Estimates from a network trained on simulations for materials that may not exist

## Hf7ZrO16 in P1, Ta on Zr's site, in the growth that favours it most
ML-r²SCAN with HSE06 band edges results
remark: further charges may be stable
energy of defect formation with the Fermi level at the gap centre: -0.62 eV

## BrI$_2$La in Cmcm
ML-r²SCAN+rVV10 results
hole mass: 1.05 m0

## Zr(0001) on ZrO2(110) (polar orthorhombic hafnia structure)
ML-r²SCAN+rVV10 with HSE06 band edges results
n-SBH: 1.11 eV

## Ag$_2$Cl$_8$Cu$_3$ in C2/m
ML-r²SCAN+U+rVV10 results
enthalpy of formation: -0.70 eV atom⁻¹